1. orthorhombic GdZrC2 [#59]: ML-DFT-r2SCAN (ρλ)_max (worst transport axis) 40.0 ×10⁻¹⁶ Ω m²
2. tetragonal cadmium bromide [#122]: ML-r2SCAN+rVV10 V/N 33.6 Å3/atom